ML-DFT-HSE06 predicts that amorphous Si91La9 oxynitride with 27% N (remark: a learned potential made the glass) has an estimated Eg (with band tails) of 4.57 eV.
ML-r2SCAN with HSE06 band edges gives a missing O atom in DyIn3O6 in R-3 (remark: further charges may be stable; 4f levels left out) a transition level ε(1+/0) measured from the VBM of 2.83 eV.
ML-r2SCAN with HSE06 band edges predicts that Cr3Ge on c-BN(001) (remark: this method failed a lab check) has a φBn of 3.27 eV.
ML-DFT-r2SCAN gives amorphous 66Al2O3-21La2O3-13Y2O3 (mol%) (remark: a learned potential made the glass) a static dielectric constant ε0 of 13.4.